Predictions of a model fitted to DFT for real and hypothetical materials (not first-principles results)

crystal	symmetry	case	method	surface energy γ [J/m²]
SrIn₅Al₂	Immm	(1 1 0) facet	ML-r²SCAN	0.50
Tl2Ag2PuTe4	C2/m	(001) surface	ML-r²SCAN+rVV10	0.31
Ru₃TcO₈	C222	(0 0 1) facet	ML-r²SCAN	1.27
platinum(IV) selenide	Pnnm	(1 0 1) facet	ML-r²SCAN+rVV10	0.63